Predictions of a model fitted to DFT for materials that may not exist (not simulated directly):

We ran ML-r²SCAN on the RuZn3/4H-SiC (000-1) interface and found that its specific interfacial energy is 1.32 J/m2.
We ran ML-r2SCAN with HSE06's shift on S29Te43Ti28 glass (remark: a learned potential made the glass; this method failed a lab check) and found that its estimated E_Tauc is 1.14 eV.